These calculated values have been blurred a little, so none is exact.

Approximate DFT (r2SCAN) top of the highest hop in which the guest moves for Ge migration by the vacancy mechanism in TiC (Fm-3m, rock-salt, on Ti's site, paired with a vacancy of Ti) (remark: The search reached its limit of time before it had tried every likely hop, so a lower path is likelier than usual; The C atoms round a vacancy of Ti can bond to each other in many ways, of which a search meets only some): 2.0 eV.
[approximate hybrid DFT (HSE06)] The top of the highest hop in which the guest moves for oxygen-vacancy-assisted migration of oxygen-site fluorine in rhombohedral LiTaO3 (singly positive) is about 2.91 eV.
Result for tin-vacancy-assisted migration of tin-site gallium in rutile SnO2 (net charge -5) (remark: r2SCAN's barrier changed by -0.32 eV from the smaller supercell to the larger, so it may not be converged in the cell's size; The guest and the vacancy have formal charges of one sign, so they may repel, and be kept together only by the definition), approximate DFT (r2SCAN) level, top of the highest hop in which the guest moves: 1.6 eV.
Here the top of the highest hop in which the guest moves for tungsten-vacancy-assisted migration of tungsten-site molybdenum in W is given by approximate DFT (r2SCAN) as about 1.45 eV.
We consider indium-vacancy-assisted migration of indium-site titanium in bixbyite In2O3 (doubly negative) (remark: The lowest form's or the saddle's largest moves, in the smaller cell and then in HSE06, add up to over 0.8 Å, so HSE06's value is less sure), for which the approximate hybrid DFT (HSE06) top of the highest hop in which the guest moves is 2.5 eV.
If you need the top of the highest hop in which the guest moves for Ni migration by the vacancy mechanism in Rh (Fm-3m, fcc, on Rh's site, paired with a vacancy of Rh), approximate DFT (r2SCAN) gives about 1.10 eV.
